Estimates for ideal, clean interfaces

When nickel germanide (101) on ZrMo2(110) is calculated with ML-r2SCAN+rVV10, the W_sep is 4.2 J m⁻².
We ran ML-r2SCAN+rVV10 on CoSn(0001) on hexagonal carbon(0001) and found that its W_sep is 0.3 J m⁻².
When LaCd(110) on thulium oxyiodide (001) is calculated with ML-r2SCAN+rVV10 (remark: this method failed a lab check: work of separation), the W_sep is 0.9 J m⁻².
When TiRu(100) on InGaO3(0001) is calculated with ML-r2SCAN+rVV10 (remark: this method failed a lab check: work of separation), the W_sep is 3.2 J m⁻².